Machine-learning estimates, not calculations

Q: What does ML-estimated HSE06 give for the Sr_Zr-Ta_Hf complex in HfZrO4 (Pc) (an ordered alloy) (remark: shallow levels aren't counted)?
A: The CBM-referenced depth of ε(-2/-3) is 0.28 eV.

Q: What does estimated HSE06 give for a nearest-neighbor pair of a Cu atom at an interstitial site and Te at a C site in 4H-SiC?
A: The binding energy of the -1 complex is 0.56 eV.

Q: What does ML-predicted HSE06 give for the Ni_Ga-Se_O complex in β-Ga2O3?
A: The energy gain upon Ni_Ga(-1) + Se_O(+2) → Ni_Ga–Se_O(+1) is 1.65 eV.

Q: What does surrogate HSE06 give for the Cu_i-Cu_i pair in HfSiO4 (I41/amd)?
A: The pair binding energy for a Fermi level at mid-gap is -0.02 eV.

Q: What does ML-estimated HSE06 give for Ag in place of one Si atom next to an Al_Si substitution in ZrSiO4 (I41/amd) (remark: shallow levels aren't counted)?
A: The E(0/-1) − E_VBM is 0.94 eV.

Task: estimate the estimated HSE06 result for Al on the O sublattice paired with Y at a site normally held by Al at nearest-neighbour distance in theta-Al2O3 (C2/m).
Answer: binding energy evaluated at mid-gap 0.74 eV

Q: What does surrogate HSE06 give for I on the N sublattice with one Ca atom in place of a host Al atom as its nearest neighbour in wurtzite AlN (P63mc)?
A: The Fermi-level-dependent binding energy at the valence band's top is 0.38 eV.

Q: What does ML-predicted HSE06 give for the nearest-neighbour pair of the V_O defect and Zn occupying one Zr site in monoclinic ZrO2 (P21/c)?
A: The binding energy associated with Zn_Zr(-2) + v_O(+2) → Zn_Zr–v_O(0) is 1.79 eV.

Q: What does ML-estimated HSE06 give for a missing O atom next to a Li interstitial in monoclinic HfO2 (remark: shallow levels aren't counted)?
A: The transition level above valence band (+3/+1) is 3.4 eV.

Task: estimate the ML-HSE06 result for Hf on the Si site beside a Ba_Si substitution in β-Si3N4.
Answer: charge-conserving binding energy for Ba_Si(-1) + Hf_Si(0) → Ba_Si–Hf_Si(-1) 0.57 eV

Task: estimate the surrogate HSE06 result for the Li_B-Ti_B pair in h-BN.
Answer: charge-conserving binding energy for Li_B(-2) + Ti_B(+1) → Li_B–Ti_B(-1) 2.66 eV

Task: estimate the ML-predicted HSE06 result for an extra, interstitial Cr atom beside Si on the Ga site in wurtzite GaN (remark: shallow levels aren't counted).
Answer: energy of the +2/+1 transition below the conduction band bottom 1.04 eV